Machine-learning estimates, not calculations

Q: What does ML-predicted r²SCAN+rVV10 give for Fm-3m Na2O(110) on F-43m CdSe(110)?
A: The work of separation is 0.61 J/m².

Q: What does ML-predicted r²SCAN+rVV10 give for monoclinic BiVO₄(110) covered by hexagonal Ta₂GaC(0001) (remark: this method failed a lab check: work of separation)?
A: The work of separation is 2.85 J/m².